Learned estimates of DFT results for real and hypothetical materials.

We ran ML-hybrid DFT (HSE06) on KNaLaTaO5 (P4/nmm, No. 129) and found that its predicted band gap is 5.19 eV.
We ran ML-hybrid DFT (HSE06) on Ho3CuSiS7 (P63, No. 173) (remark: 4f levels left out) and found that its predicted band gap is 2.80 eV.
When ScNpO4 (Cmcm, No. 63) is calculated with ML-hybrid DFT (HSE06), the predicted band gap is 3.03 eV.
When Na2Sc2TiS6 (Pnnm) is calculated with ML-hybrid DFT (HSE06), the predicted band gap is 1.78 eV.
When Si3As2Se3 (P2/c, No. 13) is calculated with ML-hybrid DFT (HSE06), the predicted band gap is 1.78 eV.
When Ca4ZnCdHg4Se10 (Ima2, No. 46) is calculated with ML-HSE06 with spin-orbit coupling, the predicted band gap is 1.32 eV.
We ran ML-QSGW on Ca4Ta2O9 (Cc) and found that its predicted band gap is 7.60 eV.
We ran ML-hybrid DFT (HSE06) on CaBa2CuAs (P4/nmm, No. 129) and found that its predicted band gap is 0.00 eV.
When TiInAu (P42mc) is calculated with ML-hybrid DFT (HSE06), the predicted band gap is 0.00 eV.
When K2InFe10Bi2O23 (P4/m, No. 83) is calculated with ML-hybrid DFT (HSE06), the predicted band gap is 0.03 eV.
We ran ML-hybrid DFT (HSE06) on Sr2YH15Pd3 (P-1, No. 2) and found that its predicted band gap is 0.85 eV.
When AgRhSnS4 (Imma) is calculated with ML-hybrid DFT (HSE06), the predicted band gap is 1.65 eV.
We ran ML-hybrid DFT (HSE06) on Pb2VO(AsO4)2 (P21/c, No. 14) and found that its predicted band gap is 3.63 eV.
When Si32H18F4 (P-1) is calculated with ML-hybrid DFT (HSE06), the predicted band gap is 1.88 eV.
We ran ML-hybrid DFT (HSE06) on Li3Pd3S8 (C2/m, No. 12) and found that its predicted band gap is 0.00 eV.
When CoAl7O12 (R-3) is calculated with ML-hybrid DFT (HSE06), the predicted band gap is 4.93 eV.